AuSbO₄ in C2/m, monoclinic / ML-r2SCAN+U and HSE06 / electronic permittivity 4.42
NdBa₂SbO₆ in Fm-3m, cubic / ML-HSE06 / electronic permittivity 3.83